ML-r²SCAN gives the cobalt nickel platinum selenide Co3NiPt18Se2 (P4/mmm) a ħω_p of 3.47 eV.

ML-r²SCAN predicts that the Y-Ca-Rh compound Y3Ca7Rh4 (C2/m) has a ħω_p of 2.14 eV.

ML-r²SCAN predicts that the Ba-Au-Zn compound Ba12Au6Zn (Im-3) has a ħω_p of 1.56 eV.

ML-r²SCAN gives the strontium lanthanum zinc silicide Sr9La6Zn15Si5 (C2/m) a ħω_p of 1.77 eV.